Surrogate-model predictions

ML-predicted HSE run on alpha-aluminum(III) oxide, interstitial Ni atom complexed with a Ba-on-Al substitution (Niᵢ–Ba_Al) (remark: shallow levels aren't counted) finished: transition level above valence band (+2/+1) = 1.47 eV
ML-HSE run on wurtzite AlN (space group P63mc), interstitial Ni next to interstitial vanadium (V, which isn't a vacancy) (remark: shallow levels aren't counted) finished: transition level above valence band (0/-1) = 5.14 eV